At the ML-r2SCAN+rVV10 level, Cs3HBrF (space group P21/m) shows an average electron effective mass of 0.72 m₀. At the ML-r2SCAN+rVV10 level, Pa3InSi2C2O16 (space group C2/m) shows an average electron effective mass of 28 m₀. At the ML-r²SCAN level, disilicon dinitride oxide (Si2ON2) (space group Cc) shows an average electron effective mass of 0.47 m₀. At the ML-r²SCAN level, Te3As5POs3Au2 (space group P-1) shows an average electron effective mass of 0.57 m₀.